Estimates from a network trained on simulations for real and hypothetical materials (not first-principles results)

Crystal & Space group & Functional & Remark & Predicted VBM–CBM gap [eV] \\
\hline
Rb4LiPu3O12 & I4/m & ML-G0W0 with spin-orbit coupling & - & 2.29 \\
Te$_{24}$Ru$_7$PtO$_{40}$ & P2$_1$ & ML-G0W0 with spin-orbit coupling & - & 1.40 \\
Au$_4$Cu$_2$Pd$_5$ & P$\bar{6}$2m & ML-HSE06 & - & 0.00 \\
Mo$_4$Li$_4$N$_7$ & R3m & ML-HSE06 & - & 0.00 \\
SnCaBaSe$_4$ & I4/mmm & ML-HSE06 & - & 1.96 \\
Hf7MnO16 & P1 & ML-HSE06 & - & 3.34 \\
CaGa$_3$Al$_4$O$_{12}$ & R32 & ML-HSE06 & - & 0.00 \\
Cs3RbTe2 & P-4m2 & ML-HSE06 & - & 2.55 \\
CdBeSi$_2$P$_4$ & P$\bar{1}$ & ML-evGW0 & - & 2.22 \\
Ni3Nb2O8 & F222 & ML-GW (G0W0@HSE06) & - & 3.93 \\
CrMnF$_3$ & P$\bar{1}$ & ML-HSE06 & - & 2.95 \\
Cr$_2$LaNaO$_8$ & I$\bar{4}$m2 & ML-HSE06 & - & 3.73 \\
ThSe$_2$ & P$\bar{3}$m1 & ML-G0W0 with spin-orbit coupling & - & 3.15 \\
Ni$_6$LaAs$_4$ & P2/c & ML-HSE06 & - & 0.00 \\
PbTl$_2$GeS$_4$ & P2$_1$/c & ML-HSE06 & - & 2.40 \\
Sb$_4$P$_3$ & R$\bar{3}$m & ML-HSE06 & - & 0.00 \\
Ni$_3$Sb$_2$Te$_2$ & C2/m & ML-HSE06 & - & 0.00 \\
KCuZrTe3 & P21/m & ML-HSE06 & - & 0.48 \\
InAl$_2$Sc$_3$Mg$_3$Ge$_3$O$_{18}$ & P$\bar{1}$ & ML-HSE06 & - & 5.22 \\
C$_{22}$H$_{24}$S$_2$ & P$\bar{1}$ & ML-HSE06 & - & 3.52 \\
Zr$_2$SiS$_2$ & P4/nmm & ML-HSE06 & - & 0.00 \\
C$_{10}$H$_{16}$ClN & P2$_1$ & ML-HSE06 & - & 5.34 \\
Fe$_2$In$_5$TaLa$_5$O$_{21}$ & C2 & ML-HSE06 & - & 1.74 \\
Fe$_5$Sc$_2$La$_2$Ba$_3$O$_{18}$ & Amm2 & ML-HSE06 & - & 0.00 \\
AlBe$_2$CsO$_4$ & R$\bar{3}$m & ML-DD-r²SCANH with spin-orbit coupling & - & 7.90 \\
PaKOS$_2$ & P4/mmm & ML-HSE06 & - & 2.45 \\
W$_3$Ga$_4$LuN$_{11}$ & P2$_1$ & ML-HSE06 & - & 3.36 \\
C$_{10}$H$_{18}$N$_4$Se$_2$ & P3m1 & ML-HSE06 & - & 3.87 \\
HoNiP$_6$Ir$_3$ & C2/m & ML-HSE06 & 4f levels left out & 0.00 \\
NaAg2Se3O6F3 & C2/m & ML-PBE0 & - & 4.20 \\
VKBr$_6$ & I$\bar{4}$ & ML-HSE06 & - & 1.23 \\
Ga$_2$Te$_3$ & Cc & ML-HSE06+D3 & - & 1.28 \\